Learned estimates of DFT results (not first-principles results).

According to ML-r²SCAN+rVV10, Cs$_2$TlInBr$_6$ (P2$_1$/c) has an effective mass (holes) of 0.72 m0.

At the ML-r²SCAN+rVV10 with HSE06 band edges level, the orthorhombic Ru$_5$Si$_3$(110)/monoclinic CaGa$_4$O$_7$(110) interface (remark: this method failed a lab check) shows a Schottky barrier height for electrons of 0.90 eV.

At the ML-r²SCAN level, TaCoAl (P$\bar{6}$2m) shows an enthalpy of formation of -0.35 eV per atom.

According to ML-r²SCAN, ScTa$_3$I$_6$ (R$\bar{3}$) has an enthalpy of formation of -0.74 eV per atom.

According to ML-r²SCAN, Cd16PdTe16 (R3m) has a bulk elastic modulus of 40.9 GPa.

According to ML-r²SCAN+rVV10, Sn(100)/BaO-terminated BaSnO$_3$(001) (remark: this method failed a lab check) has an ideal work of separation (W$_{sep}$) of 0.60 J/m2.

According to ML-r²SCAN, a-HfO$_2$ with an Ir$_3$Zr metal gate (remark: a learned potential made the glass; this method failed a lab check) has an effective workfunction Φ$_{eff}$ of 4.28 eV.

At the ML-r²SCAN+rVV10 level, KNaMg$_2$H$_2$F$_4$ (Immm) shows a shear modulus of 43.0 GPa.

According to ML-r²SCAN+rVV10, rhombohedral PdCoO$_2$(0001) on a hexagonal Nb$_5$N$_6$(0001) substrate (remark: this method failed a lab check) has a separation work of 3.98 J/m2.

According to ML-r²SCAN, the (121) surface of K2NaAlBi2 (Ibam) has an ionisation energy of 3.20 eV.

According to ML-r²SCAN+rVV10, P4/mmm PdHg(101) on Fm-3m Pd(111) (remark: this method failed a lab check) has a separation work of 3.07 J/m2.

At the ML-r²SCAN+rVV10 with HSE06 band edges level, hexagonal WSe$_2$(0001) on top of orthorhombic LaFeO$_3$(110) shows a barrier height for holes going from WSe$_2$ to LaFeO$_3$ of 1.03 eV.

At the ML-r²SCAN+rVV10 with HSE06 band edges level, monolayer SnSe2 on Ru(0001) (remark: this method failed a lab check) shows a Schottky barrier height for electrons of 0.31 eV.

At the ML-r²SCAN+rVV10 level, tetragonal CuGaS$_2$(110) on a rhombohedral InSe(0001) substrate (remark: this method failed a lab check) shows a separation work of 0.24 J/m2.

According to ML-r²SCAN+rVV10, glassy Ti$_{0.6}$Nb$_{0.24}$Ta$_{0.13}$Te$_{0.03}$O$_{2.185}$ (remark: a learned potential made the glass) has a mass density of 4.76 g/cm3.

At the ML-r²SCAN with HSE06 band edges level, a Cl dopant on an O site in lanthanum disilicate (P$\bar{1}$) (remark: further charges may be stable) shows an acceptor ionization energy (-/0) of 4.98 eV.

At the ML-r²SCAN level, GdLuSnGeF$_{14}$ (P2$_1$/c) shows a low-frequency dielectric constant of 6.40.

At the ML-r²SCAN level, Mo$_3$Ge in contact with AlGaN$_2$(000$\bar{1}$) shows a specific interfacial energy of 1.81 J/m2.

At the ML-DD-RSH-CAM level, a Tb dopant on a Sr site in strontium fluoride (Fm$\bar{3}$m) (remark: further charges may be stable; 4f levels left out) shows an acceptor ionization energy (-/0) of 9.34 eV.

At the ML-HSE level, Na2BaSiO4 (P21/m) shows a predicted VBM–CBM gap of 5.70 eV.

At the ML-r²SCAN+rVV10 level, glassy Si$_{0.93}$B$_{0.07}$O$_{1.965}$ (remark: a learned potential made the glass) shows a mass density of 2.17 g/cm3.

According to ML-r²SCAN, an amorphous SiO$_2$/HfO$_2$ gate stack with 75% Ce–25% Gd oxide dipole layer (remark: a learned potential made the glass; this method failed a lab check; the HfO2 is largely crystalline) has a V$_{th}$ shift of -0.478 V.

According to ML-r²SCAN+rVV10, cubic ScF$_3$(100) on a cubic InP(110) substrate (remark: this method failed a lab check) has a separation work of 0.65 J/m2.

According to ML-r²SCAN+rVV10, Sn$_2$H$_3$BrOSe (Pnma) has an effective mass of electrons of 0.46 m0.